ML estimates for known or invented materials

Formula, Symmetry, System, Theory, Remark, Result
NbN(10-10) [P-6m2] on SiC(100) [F-43m], -, -, ML-r2SCAN+rVV10 with HSE06 band edges, this method failed a lab check, Schottky barrier to the conduction band 0.62 eV
Cu₂PdPt₈, "C2/m, no. 12", -, ML-r2SCAN, -, estimated bandgap 0.00 eV
monolayer HfSe₂ supported on Zr(0001), -, -, ML-r2SCAN+rVV10 with HSE06 band edges, this method failed a lab check, Schottky barrier to the conduction band 0.23 eV
junction between Ge₀.₈₇₅Si₀.₁₂₅ and Sn₀.₀₃₁₂₅Si₀.₉₆₈₇₅ on Si(001), -, -, ML-HSE06+SOC, this method failed a lab check, electron barrier from Si₀.₁₂₅Ge₀.₈₇₅ into Si₀.₉₆₈₇₅Sn₀.₀₃₁₂₅ -0.34 eV
Be on ZnO(0001), -, -, ML-r2SCAN with HSE06 band edges, this method failed a lab check, Schottky barrier to the conduction band -0.69 eV
BaGeSe₃, "R-3, no. 148", -, ML-r2SCAN+rVV10, -, formation energy from the elements -1.10 eV/atom
CsRbTlSb, Imm2, "(100) surface, from the bulk band edges", ML-r2SCAN, -, VBM depth below vacuum 2.33 eV
junction between Al₀.₉₃₇₅Ga₀.₀₆₂₅As₀.₈₇₅P₀.₁₂₅ and In₀.₁₂₅Ga₀.₈₇₅As₀.₆₂₅P₀.₃₇₅ on GaAs(001), -, -, ML-HSE06+SOC, this method failed a lab check, electron barrier from Al₀.₉₃₇₅Ga₀.₀₆₂₅As₀.₈₇₅P₀.₁₂₅ into In₀.₁₂₅Ga₀.₈₇₅As₀.₆₂₅P₀.₃₇₅ -0.01 eV